Formula	Symmetry	Theory	Remark	Top optical phonon [cm⁻¹]
SrCa2Se6	Amm2	ML-r²SCAN+rVV10	without LO-TO splitting	261
triclinic Ca3As8Pt3	#1	ML-r²SCAN+rVV10	without LO-TO splitting	282
tetragonal LaPdSn2	#129	ML-r²SCAN+rVV10	without LO-TO splitting	169
orthorhombic W5Mo2Te14	#40	ML-r²SCAN+rVV10	without LO-TO splitting	280
Ta4Si7Ge	Cmcm	ML-r²SCAN	without LO-TO splitting	431
rhombohedral PbFeO3	#148	ML-r²SCANh	without LO-TO splitting	557
rhombohedral ferric molybdate	#167	ML-r²SCAN+U	without LO-TO splitting	1013
monoclinic C12H14N8S2	#15	ML-r²SCAN+rVV10	without LO-TO splitting	3318
Cs2C2O4	P21/c	ML-r²SCAN+rVV10	without LO-TO splitting	1643
GeTe	P213	ML-r²SCAN	without LO-TO splitting	176
rhombohedral Na3VO3S	#161	ML-r²SCAN	without LO-TO splitting	893
SrZn2B2	Fddd	ML-r²SCAN	without LO-TO splitting	894
YBiO3	R3c	ML-r²SCAN+U	without LO-TO splitting	611
tetragonal Nb5As4	#87	ML-r²SCAN	without LO-TO splitting	284
rhombohedral Ni2Bi7	#160	ML-r²SCAN	without LO-TO splitting	184
orthorhombic Ni5B2	#65	ML-r²SCAN	without LO-TO splitting	647
KV3O5N4H	P-1	ML-r²SCAN	without LO-TO splitting	3424
Fe4CoNiF16	P-1	ML-r²SCAN+U	without LO-TO splitting	618
hexagonal LiYMgTe3	#182	ML-r²SCAN+rVV10	without LO-TO splitting	296
Tl2Y2ZrS6	P-31m	ML-r²SCAN	without LO-TO splitting	315
CaCu2CoSe4	Ama2	ML-r²SCAN	without LO-TO splitting	270
monoclinic AlGaRuO5	#8	ML-r²SCAN+U	without LO-TO splitting	796
hexagonal Ba3LaIr2O9	#194	ML-r²SCAN+U	without LO-TO splitting	773
triclinic Cs2La2CdCoW2O12	#2	ML-r²SCAN+U	without LO-TO splitting	838